# Output of a DFT surrogate for materials that may not exist

ML-r²SCAN predicts that Ca2Be9Pt(0 1 2) (Pmmm) has a surface energy σ of 1.6 J/m^2.